At the ML-r2SCAN level, the (0001) surface of SrSn (space group R-3m) shows an electron work function of 2.0 eV.
According to ML-r2SCAN, the (10-10) surface of Cr5Si (space group P-3m1) has an electron work function of 4.2 eV.
At the ML-r2SCAN level, the (001) face of Pt11Te4 (space group P2/m) shows an electron work function of 4.5 eV.
According to ML-r2SCAN, the (110) face of Nb5Ru4Si4 (space group I4/m) has an electron work function of 4.0 eV.
According to ML-r2SCAN, the (001) face of Co4PdAl5 (space group P4/mmm) has an electron work function of 4.5 eV.
At the ML-r2SCAN level, the (100) surface of MgCuAl (space group Fddd) shows an electron work function of 4.0 eV.
At the ML-r2SCAN level, the (11-21) face of Bi2Te3Pd7 (space group P63/mmc) shows an electron work function of 4.5 eV.
According to ML-r2SCAN, the (11-1) surface of Ba7LaSc2 (space group C2/m) has an electron work function of 2.4 eV.
At the ML-r2SCAN level, the (116) face of Zr3Au4 (space group I4/mmm) shows an electron work function of 3.9 eV.
At the ML-r2SCAN level, the (20-21) face of CaNi5 (space group P6/mmm) shows an electron work function of 3.8 eV.
According to ML-r2SCAN, the (110) face of fcc Mg has an electron work function of 3.7 eV.
At the ML-r2SCAN level, the (110) face of Ti5TaIr6 (space group Immm) shows an electron work function of 4.0 eV.